P6₃/mmc Zn(101̄0)/Fd3̄m ZnAl₂S₄(110) by ML-r²SCAN+rVV10 with HSE06 band edges (remark: this method failed a lab check) => electron barrier 0.88 eV
amorphous germanium-antimony-tellurium (14 at.% Ge, 50 at.% Sb and 36 at.% Te) by ML-r²SCAN+rVV10 (remark: a learned potential made the glass) => Young's modulus 27.1 GPa